Machine-learning estimates (not first-principles results).

## KCuSe2 [P4/mbm]
ML-HSE06 results
estimated band gap: 1.22 eV

## Si3NiGe3Pb8O21 [R-3c]
ML-HSE06 results
estimated band gap: 3.86 eV

## BiAsSe3 [P21/m]
ML-HSE06 results
estimated band gap: 0.87 eV

## Sm6WO12 [R-3]
ML-GW (G₀W₀@r²SCAN) results
remark: 4f levels left out
estimated band gap: 5.04 eV

## YIn2Bi [P4/mmm]
ML-HSE06 results
estimated band gap: 0.00 eV

## K2La2O6 [P321]
ML-HSE06 results
estimated band gap: 4.64 eV

## CsSbOF4 [P21/c]
ML-HSE06 results
estimated band gap: 5.68 eV

## KCr2PSe4O12 [I-4m2]
ML-HSE06 results
estimated band gap: 4.42 eV